monoclinic TaHgOF5 (P2/m, No. 10) by ML-r2SCAN with spin–orbit coupling => conduction spin splitting 0.0 meV
triclinic S22H16N2O14 (P-1, No. 2) by ML-r2SCAN with spin–orbit coupling => conduction spin splitting 0.0 meV
trigonal Zn15Te3Se10O2 (P312, No. 149) by ML-r2SCAN with spin–orbit coupling => conduction spin splitting 0.0 meV
monoclinic FrRb11Y3MgF23 (P21/m, No. 11) by ML-r2SCAN with spin–orbit coupling => conduction spin splitting 0.0 meV
hexagonal MgCrC2 (P63/mmc, No. 194) by ML-r2SCAN with spin–orbit coupling => conduction spin splitting 0.0 meV
K4BeAs2 (R-3m) by ML-r2SCAN with spin–orbit coupling => conduction spin splitting 0.0 meV
rhombohedral RaNb2O3(AsO4)2 (R-3m, No. 166) by ML-r2SCAN with spin–orbit coupling => conduction spin splitting 0.0 meV
hexagonal GeMoN2 (P63/mmc, No. 194) by ML-r2SCAN with spin–orbit coupling => conduction spin splitting 0.0 meV